Estimated by a model fitted to DFT

SiGe [F-43m], Ni interstitial migration, ordered zinc-blende, doubly positive by ML-estimated r2SCAN => migration barrier 0.62 eV
rhombohedral perovskite LaAlO$_3$, Zn-for-La substitution complexed with a Sr-for-Al substitution by estimated HSE06 => binding energy (positive if they attract) (Sr_Al(+1) + Zn_La(-1) → Sr_Al–Zn_La(0)) 1.64 eV
wurtzite AlN [P6$_3$mc], In-for-Al substitution complexed with a Ga-for-N substitution by ML-HSE06 => binding energy (positive if they attract) (Ga_N(+1) + In_Al(0) → Ga_N–In_Al(+1)) 0.31 eV
baddeleyite-type HfO$_2$, H interstitial complexed with a Sn-for-Hf substitution by estimated HSE06 => binding energy (positive if they attract) (Sn_Hf(0) + H_i(+1) → Sn_Hf–H_i(+1)) 0.1 eV
InGaZnO4 [P2/m], Si on Zn's site next to interstitial F, an ordered alloy by ML-HSE06 => binding energy (positive if they attract) (Si_Zn(+2) + F_i(0) → Si_Zn–F_i(+2)) 0.08 eV
SiC [P6$_3$mc], diffusion of Si-site Au via Si vacancies, 4H, singly negative by surrogate r2SCAN => migration barrier 4.38 eV
Si-I, substitutional K complexed with substitutional Ag by ML-HSE06 => binding energy (positive if they attract) (between neutral defects) 2.49 eV
hexagonal La$_2$O$_3$ [P-3m1], Hf-for-La substitution complexed with a Ga-for-La substitution by ML-HSE06 => binding energy (positive if they attract) (Ga_La(-2) + Hf_La(+1) → Ga_La–Hf_La(-1)) 0.48 eV